Surrogate-model predictions

With ML-predicted HSE06, we obtain for the V_Hf-Oᵢ associate in monoclinic HfO₂ a complex binding energy (isolated defects minus complex) for n-type limit, EF = Ec of -0.61 eV.
Calculations on the P_Zn-V_Zn associate in wurtzite ZnO (P6₃mc) with ML-estimated HSE06 yield a complex binding energy (isolated defects minus complex) for neutral defects of 4.86 eV.